{"compound": "AuCuHgSnSe4", "space_group": "P-1", "method": "ML-r²SCAN+rVV10", "K0 [GPa]": 32}